Rough figures, taken from calculations and perturbed at random

approximate HSE06 run on 4H-SiC, defect pair of a substitutional vanadium impurity at the Si site and F in an interstitial position finished: binding energy for vanadium_Si^{•} + F_i′ ⇌ (vanadium_Si-F_i)^{×} (positive if bound) = 1.1 eV